Output of a DFT surrogate (not calculations).

Compound; Symmetry; System; Method; Remark; Result
SnLa4Se5; I4/m, no. 87; (0 0 1) facet; ML-r2SCAN meta-GGA; -; surface energy 0.41 J/m^2
Cs3Sb; Fm-3m; (110) surface; ML-r2SCAN+rVV10; -; surface energy 0.29 J/m^2
glassy Ge20Se13Te67; -; -; ML-r2SCAN with HSE06's shift; "a learned potential made the glass; this method failed a lab check"; predicted Tauc gap 0.70 eV
AlSb; F-43m; interstitial H; an ML model of the study of a defect (r2SCAN+rVV10, against HSE06's band edges); further charges may be stable; ΔEf of the defect at midgap under optimal growth conditions for its formation 1.64 eV
Ba (barium metal); Im-3m, no. 229; dilute solid solution of palladium; ML-r2SCAN meta-GGA; -; heat of solution ΔH_sol from the pure element -0.55 eV
AlInCs2Se4; I-4, no. 82; -; ML-r2SCAN+rVV10; -; heat of formation -1.22 eV per atom
La3Se4/6H-SiC(0001) stack; -; -; ML-r2SCAN meta-GGA; -; γ_int 2.15 J/m^2
Au5Ni3La8Ca4; R3, no. 146; -; ML-r2SCAN meta-GGA; -; plasma energy 1.64 eV
K3V5O14; P31m; -; ML-HSE06 hybrid DFT; -; high-frequency dielectric constant ε∞ 3.76
In2IrSr; Cmcm, no. 63; -; ML-r2SCAN meta-GGA; -; resistivity ρ at 300 K 25.6 μΩ cm
BaCoZn4; F-43m; -; ML-HSE06 hybrid DFT; -; predicted bandgap 0.00 eV
a-SiO2/(Ag,P)Ox/a-HfO2 (Ag:P = 75:25 in the interlayer); -; -; ML-r2SCAN meta-GGA; "a learned potential made the glass; this method failed a lab check; the HfO2 is largely crystalline"; Vth change -0.903 V
TaZr2Cr; F-43m; -; ML-r2SCAN meta-GGA; -; bulk modulus 112 GPa
Ag; Fm-3m; dilute La solute; ML-r2SCAN meta-GGA; -; heat of solution ΔH_sol from the pure element 0.04 eV
LaC9; P-62m, no. 189; (11-20) facet; ML-r2SCAN+rVV10; -; workfunction 3.48 eV
WMo3; Fm-3m; (110) surface; ML-RPBE; -; RPBE ΔE_ads(*O) -1.52 eV
Li2CsBS3; P1, no. 1; neutral S monovacancy, S-rich; ML-r2SCAN meta-GGA; -; formation energy E_f 3.65 eV
AuCuCa2; P21/m, no. 11; -; ML-r2SCAN meta-GGA; -; heat of formation -0.48 eV per atom
InxGa1−xAs (x = 0.5)/Hg0.5625Cd0.4375S0.4375Se0.5625 heterostructure, (110) orientation, at the in-plane lattice constant of InP; -; -; ML-HSE06 with spin–orbit coupling; this method failed a lab check; hole barrier from the first layer into the second layer 0.43 eV
glassy Ge21Se73Si6; -; -; an ML model of a learned potential; -; density (d) 3.72 g cm⁻³
glassy As21S30Se49; -; -; ML-r2SCAN+rVV10; a learned potential made the glass; mass per unit volume 3.67 g cm⁻³
P2S5 (diphosphorus pentasulfide); P21/c, no. 14; -; ML-r2SCAN and r2SCAN+rVV10; -; static dielectric constant ε0 5.56
KSnF3; R3c; (10-14) surface; ML-r2SCAN meta-GGA; -; surface energy 0.22 J/m^2
a-Ca0.8La0.2Te1.1/GaAs; -; -; ML-r2SCAN with hybrid band edges; "a learned potential made the glass; this method failed a lab check"; ΔEc (insulator relative to the semiconductor) 1.41 eV